crystal  space group  system  functional  result
zinc-blende ZnTe(110)/rhombohedral RbLuS$_{2}$(10$\bar{1}$4)  -  -  ML-r2SCAN+rVV10 with HSE06 band edges  hole barrier from ZnTe into RbLuS$_{2}$ 0.88 eV
Sc2RuIn  P4/mmm  (101) surface  ML-DFT-r2SCAN  specific surface energy 1.64 J m-2